Estimates from a network trained on simulations (not calculations).

RbKPdTe2 (No. 44) by ML-r2SCAN+SOC -> valence spin splitting 20.1 meV
MgCdSe2 (I-42d), at 300 K by ML-r2SCAN+rVV10 -> lattice thermal diffusivity 3.8 mm²/s
film of RuAl(110) on Ni2B(112) by ML-r2SCAN+rVV10 (remark: this method failed a lab check) -> work of adhesion (at most twice the metal's surface energy) 4.4 J/m²
MnO(AsO4) (No. 15) by ML-r2SCAN+U -> predicted gap slope with log volume -1.0 eV
LiAlTe2 (I-42d), Ni on Al's site by ML-r2SCAN, against HSE06's band edges -> defect's deepest level, from the nearer band edge 1.1 eV
BaSr2Cr3F18 (No. 148) by ML-PBEsol+U -> reflectance below the gap 0.055
CaMg2Al2N4 (Cm) by ML-r²SCAN -> reflectance below the gap 0.14
Tl4Ge(P2S6)2 (No. 15) by ML-r2SCAN+rVV10 -> predicted least direct gap 2.4 eV
Ca5Sb4Ir9Se2 (No. 15) by ML-r²SCAN -> reflectance (550 nm) 48 %
Mg4As2Te (No. 122) by ML-r2SCAN+rVV10 and r2SCAN -> mean longitudinal polar phonon 31 meV
Rb3Cu5Se5 (No. 63) by ML-r2SCAN+rVV10 -> Poisson ratio 0.31
Ca7GeN6 (No. 60), (112) facet, from the bulk band edges by ML-r²SCAN -> electron affinity 0.6 eV